Approximate values from a learned model for real and hypothetical materials.

According to ML-G0W0 with spin-orbit coupling, TlGaO₂ (C2, monoclinic) has an estimated bandgap energy of 3.52 eV.